Values estimated by a neural network for possibly hypothetical materials (not first-principles results).

the yttrium calcium platinum oxide Y2CaPtO6 in P2_1/c was studied in ML-r²SCAN (remark: without LO-TO splitting), where its highest zone-center phonon equals 654 cm-1.
Within ML-r2SCAN+U and PBEsol+U, Cu2SiO4 in I4_1/a is found to have an electronic permittivity of 5.17.
Within ML-r²SCAN, the lutetium iron cobalt carbide Lu6FeCoC6 in P4_2/mnm is found to have an estimated band gap of 0.00 eV.
Within ML-r²SCAN, the (10-1) surface plane of GeNbSbO5 in P2_1 (from the bulk band edges) is found to have an ionization potential of 5.65 eV.
the interface between Re3La and a-Al2O3, with 4.5 O/nm² at the interface was studied in ML-r²SCAN (remark: a learned potential made the glass), where its unrelaxed work of separation equals 2.41 J/m².
The (100) surface plane of magnesium manganese telluride Mg4MnTe5 in I-4 was studied in ML-r2SCAN+rVV10, where its ionization potential equals 5.88 eV.
the interface between Ti3Ga and diamond(100) was studied in ML-r2SCAN with HSE06 band edges (remark: this method failed a lab check), where its electron barrier equals 3.64 eV.
Within ML-r2SCAN with HSE06 band edges, the interface between TaCo2Ga and diamond(100) (remark: this method failed a lab check) is found to have an electron barrier of 4.15 eV.